ML-HSE06 hybrid DFT gives V2Co2GaSb (space group I-42d) a predicted band gap of 1.15 eV. ML-HSE06 hybrid DFT predicts that rhombohedral Ru3Nb(PO4)6 (space group R3) has a predicted band gap of 1.11 eV. ML-HSE06 hybrid DFT gives triclinic Mo15Br10F3N5O2 (space group P-1) a predicted band gap of 1.52 eV. ML-HSE06 hybrid DFT gives monoclinic ordered CsGa0.5Al0.5Te2 (space group C2) a predicted band gap of 2.48 eV. ML-HSE06 hybrid DFT predicts that triclinic DyScCO5 (space group P-1) (remark: 4f levels left out) has a predicted band gap of 6.07 eV. ML-HSE06 hybrid DFT predicts that Cs4RbCdSi16H7 (space group I4/mcm) has a predicted band gap of 1.51 eV. ML-HSE06 hybrid DFT predicts that trigonal Ca(BrO3)2 (space group P-3) has a predicted band gap of 6.12 eV. ML-HSE06 hybrid DFT predicts that rhombohedral Rb3Na3MgBr8 (space group R-3m) has a predicted band gap of 5.22 eV. ML-HSE06 hybrid DFT gives tetragonal CaZn4Ga10Te20 (space group I-4) a predicted band gap of 1.87 eV. ML-DD-r2SCANH with spin-orbit coupling gives orthorhombic KSrSb2O6F (space group Immm) a predicted band gap of 5.11 eV. ML-HSE06 hybrid DFT gives triclinic C14H14O4 (space group P-1) a predicted band gap of 3.74 eV. ML-HSE06 hybrid DFT predicts that trigonal C10H10Cl2LiO2 (space group P3c1) has a predicted band gap of 3.09 eV. ML-HSE06 hybrid DFT predicts that orthorhombic Sc2CrS3 (space group Pbam) has a predicted band gap of 0.00 eV. ML-HSE06 hybrid DFT gives Ba3As2 (space group Pnma) a predicted band gap of 1.21 eV. ML-HSE06 hybrid DFT gives monoclinic Cs2MgBr4 (space group Pm) a predicted band gap of 5.28 eV. ML-HSE06 hybrid DFT predicts that Ga2BiP (space group I-42d) has a predicted band gap of 0.60 eV.